Estimates, from a fitted model

Columns: ML-estimated indentation hardness [gigapascals]; ML-estimated ΔH_f [eV/atom]; ML-estimated bulk modulus [gigapascals]
B4ErHf is 15 -0.9 215
Hf2Mn (No. 62) is 5.2 -0.14 118
Bi2S0.08Te2.92 is 1.0 -0.16 34.8
Sr2Yb is 0.36 -0.04 13.9
Ni0.8Rh0.2 (Fm-3m) is 1.4 -0.02 196
SiZn2 is 6.0 -0.06 77
CeNi12 is 4.0 -0.15 174
Al8Ru4Yb is 9 -0.62 157
C6CoIN4O is 2.8 0.23 16.9
Ti0.48Mo0.52C is 27 -0.61 303
Mn32Rh6Si18Ti44 (No. 221) is 10 -0.55 160
FeGeMnNiTe is 3.4 -0.27 66
Ti0.5Zr0.5B2 (No. 191) is 24 -1.1 241
AgSe3SmSr is 1.7 -1.7 49.3
PbS2Sb2Se2 is 0.63 -0.33 33.1
Pd0.73Zr0.27 is 5.0 -0.9 181
Rb0.96In0.04 is 0.14 0.00 2.60
BaCuNdS3 is 2.7 -1.9 56
B2Mn5As (I4/mcm) is 11 -0.37 152
Ti0.37W0.63C is 30 -0.48 356
TaC0.846Si0.094 is 19 -0.69 306
Ba4Ag2SeS4 is 1.8 -1.8 46.2
Ag5HfSn2 is 2.3 -0.15 95
GeZr is 8 -0.9 130